Estimates from a network trained on simulations for real and hypothetical materials:

We ran ML-DD-RSH-CAM on an oxygen substitutional on arsenic (O_{As}) in As₂Se₃ (space group C2/m) (remark: further charges may be stable) and found that its acceptor ionization energy (0/-1) is 0.31 eV.
When a chromium substitutional on gallium (Cr_{Ga}) in ordered Ga₀.₅Al₀.₅P (space group R3m) is calculated with ML-r2SCAN with HSE06 band edges (remark: further charges may be stable), the acceptor ionization energy (0/-1) is 1.39 eV.
We ran ML-r2SCAN with HSE06 band edges on V on Bi's site in BiVO4 (space group I41/a) (remark: further charges may be stable) and found that its acceptor ionization energy (0/-1) is 2.46 eV.
We ran ML-DD-RSH-CAM on a phosphorus substitutional on sulfur (P_{S}) in AgCd₂GaS₄ (space group I-42m) (remark: further charges may be stable) and found that its acceptor ionization energy (0/-1) is 1.43 eV.